# Properties predicted by machine learning for materials that may not exist (not simulated directly)

With ML-r²SCAN, we obtain for monoclinic Au<sub>3</sub>Pd<sub>4</sub>In<sub>7</sub> (space group C2/m, no. 12) a real permittivity ε′ at 633 nm of -15.9. Calculations on orthorhombic Sr<sub>2</sub>BiAlS<sub>5</sub> (space group Cmc2<sub>1</sub>, no. 36) with ML-r2SCAN+rVV10 shifted to the HSE06 gap yield a zero-frequency electronic refractive index of 2.48.